Output of a DFT surrogate for real and hypothetical materials (not first-principles results):

Formula	Symmetry	Case	Theory	Result
Y4SrO6	Cmcm	(130) slab	ML-RPBE	E_ad of C using RPBE 2.79 eV
PbO	Fm-3m	(100) slab	ML-r2SCAN meta-GGA	r2SCAN E_ad(H2O) -0.34 eV
NaGaTe2	I-42d	(110) surface	ML-r2SCAN meta-GGA	r2SCAN E_ad(OH) 0.34 eV
Al2CaP2	P63/mmc	(10-10) slab	ML-r2SCAN meta-GGA	ΔE_F* (r2SCAN) -2.38 eV
Pd6La2SiB	R-3m	(01-15) slab	an ML model of the study of adsorption in HSE06+D4 (starting from r2SCAN's structures)	E_ads(F) from HSE06+D4 -2.09 eV
Zn6MoO8	Fm-3m	(331) surface	ML-r2SCAN meta-GGA	r2SCAN E_ad(NH3) -1.13 eV
Hf5As3	P63/mcm	(11-22) surface	an ML model of the study of adsorption in HSE06+D4 (starting from r2SCAN's structures)	energy of adsorption of CO from the D4-corrected HSE06 hybrid functional -3.08 eV
CoCu2Y2	Immm	(101) slab	ML-RPBE	E_ad of H using RPBE -0.68 eV
Ir2PdSi2	I4/mmm	(105) slab	an ML model of the study of adsorption in HSE06 (starting from r2SCAN's structures)	HSE06-calculated oxygen adsorption energy ΔE_O 0.10 eV
kagome-staircase V2Mn3O8	-	(110) slab	an ML model of the study of adsorption in HSE06+D4 (starting from r2SCAN's structures)	E_ads(H) from HSE06+D4 -0.31 eV
NpMn2Na3Se6	C2/m	(20-1) slab	ML-RPBE	E_ad of H using RPBE 0.28 eV
Fe6NiGa	P-6m2	(10-10) surface	ML-r2SCAN meta-GGA	ΔE_O* (r2SCAN) -0.79 eV
V3B4	Immm	(130) slab	ML-BEEF-vdW, on RPBE's structures	energy of adsorption E_ad of hydrogen at the BEEF-vdW level -0.64 eV
Ac2GaAl	Fm-3m	(110) surface	an ML model of the study of adsorption in HSE06+D4 (starting from r2SCAN's structures)	energy of adsorption of CO from the D4-corrected HSE06 hybrid functional -1.43 eV
SnAl2Dy	Fm-3m	(110) slab	ML-RPBE	CO adsorption energy (RPBE) -0.77 eV
NiTi2As	Cmcm	(010) slab	ML-RPBE	E_ad of N using RPBE -0.30 eV